Estimated by a model fitted to DFT

With estimated DFT-HSE06, we obtain for a defect pair of the nitrogen interstitial and nitrogen substituting for oxygen in ceria (CeO₂) (Fm3̄m) an association energy (isolated defects minus complex) for N_O⁵⁺ + Nᵢ³⁺ -> (N_O-Nᵢ)⁸⁺ of -0.84 eV.
Calculations on a defect pair of nickel substituting for indium and nitrogen substituting for oxygen in bixbyite In₂O₃ (Ia3̄) with surrogate DFT-HSE06 (remark: shallow levels aren't counted) yield a (−/+) defect level above the top of the valence band of 2.31 eV.
Calculations on a defect pair of lutetium substituting for zirconium and boron substituting for zirconium in m-ZrO₂ with ML-DFT-HSE06 yield an association energy (isolated defects minus complex) for neutral defects of 1.39 eV.
With ML-estimated DFT-HSE06, we obtain for a defect pair of zirconium substituting for scandium and beryllium substituting for scandium in cubic Sc₂O₃ an association energy (isolated defects minus complex) for Be_Sc⁻ + Zr_Sc⁺ -> (Be_Sc-Zr_Sc)⁰ of 0.48 eV.
With estimated DFT-r2SCAN, we obtain for vacancy-mediated hafnium diffusion on the boron sublattice in zinc-blende BAs (F4̄3m) (-1 charge state) a migration barrier of 3.64 eV.
Calculations on a defect pair of indium substituting for germanium and aluminum substituting for germanium in rutile GeO₂ with ML-DFT-HSE06 (remark: shallow levels aren't counted) yield a (−/0) defect level above the top of the valence band of 0.66 eV.
With ML-estimated DFT-HSE06, we obtain for a defect pair of lutetium substituting for zirconium and germanium substituting for zirconium in monoclinic ordered Hf₀.₅Zr₀.₅O₂ (Pc) (an ordered alloy) an association energy (isolated defects minus complex) for Ge_Zr⁺ + Lu_Zr⁰ -> (Ge_Zr-Lu_Zr)⁺ of 0.32 eV.
Calculations on B on Hf's site next to Na on Hf's site in monoclinic HfO2 (P21/c) with ML-predicted DFT-HSE06 yield an association energy (isolated defects minus complex) for E_F at midgap of 0.22 eV.
Calculations on N on Si's site next to interstitial Fe in diamond cubic Si (Fd-3m) with ML-predicted DFT-HSE06 (remark: shallow levels aren't counted) yield a (0/+) defect level above the top of the valence band of 0.44 eV.
Calculations on a defect pair of the lithium interstitial and titanium substituting for aluminum in wurtzite AlN with ML-estimated DFT-HSE06 (remark: shallow levels aren't counted) yield a (−/0) defect level above the top of the valence band of 5.52 eV.
With ML-predicted DFT-HSE06, we obtain for a defect pair of the iron interstitial and fluorine substituting for oxygen in wurtzite BeO (P6₃mc) (remark: shallow levels aren't counted) a (+/2+) defect level below the bottom of the conduction band of 5.21 eV.
Calculations on a defect pair of a native oxygen interstitial and phosphorus substituting for oxygen in low quartz (SiO₂) with ML-estimated DFT-HSE06 (remark: shallow levels aren't counted) yield a (0/+) defect level above the top of the valence band of 3.5 eV.
Calculations on vacancy-mediated carbon diffusion on the nitrogen sublattice in orthorhombic Si₂N₂O (Cmc2₁) (+2 charge state) with ML-DFT-r2SCAN yield a migration barrier of 3.67 eV.
Calculations on a defect pair of the nitrogen interstitial and calcium substituting for gallium in ZB GaAs with surrogate DFT-HSE06 yield an association energy (isolated defects minus complex) for E_F at the VBM of 0.76 eV.
With ML-DFT-HSE06, we obtain for Al on Ga's site next to Mo on Ga's site in wurtzite GaN (P63mc) an association energy (isolated defects minus complex) for Al_Ga⁰ + Mo_Ga³⁺ -> (Al_Ga-Mo_Ga)³⁺ of -0.16 eV.
With ML-estimated DFT-HSE06, we obtain for a defect pair of phosphorus substituting for magnesium and fluorine substituting for oxygen in B1 MgO an association energy (isolated defects minus complex) for F_O⁺ + P_Mg⁻ -> (F_O-P_Mg)⁰ of 1.26 eV.
With surrogate DFT-r2SCAN, we obtain for vacancy-mediated manganese diffusion on the nitrogen sublattice in WC-type TaN (P6̄m2) a migration barrier of 4.79 eV.
With estimated DFT-HSE06, we obtain for a defect pair of the nickel interstitial and gallium substituting for aluminum in sapphire (Al₂O₃) an association energy (isolated defects minus complex) for E_F at the VBM of -0.07 eV.
With estimated DFT-HSE06, we obtain for a defect pair of the sodium interstitial and manganese substituting for indium in zinc-blende InP (F4̄3m) (remark: shallow levels aren't counted) a (0/+) defect level above the top of the valence band of 0.21 eV.
Calculations on Nb on Ga's site next to Si on Ga's site in InGaZnO4 (P2/m) (an ordered alloy) with ML-estimated DFT-HSE06 yield an association energy (isolated defects minus complex) for neutral defects of -0.42 eV.
With ML-DFT-HSE06, we obtain for a defect pair of the beryllium interstitial and selenium substituting for sulfur in tungstenite (WS₂) (P6₃/mmc) an association energy (isolated defects minus complex) for Se_S⁰ + Beᵢ⁰ -> (Se_S-Beᵢ)⁰ of 0.03 eV.
Calculations on phosphorus hopping between interstitial positions in zinc-blende CdTe (F4̄3m) (-1 charge state) with ML-DFT-r2SCAN yield a migration barrier of 0.71 eV.
Calculations on a defect pair of oxygen substituting for silicon and fluorine substituting for carbon in 4H-SiC with surrogate DFT-HSE06 (remark: shallow levels aren't counted) yield a (0/+) defect level above the top of the valence band of 2.28 eV.
Calculations on a defect pair of scandium substituting for zinc and oxygen substituting for sulfur in cubic ZnS with ML-estimated DFT-HSE06 yield an association energy (isolated defects minus complex) for E_F at the VBM of 0.36 eV.